Surrogate-model predictions

{"compound": "MgO", "space_group": "Fm-3m", "system": "P on O's site next to Ti on Mg's site", "method": "surrogate HSE06", "remark": "shallow levels aren't counted", "E(−1/0) - E_VBM [eV]": 5.72}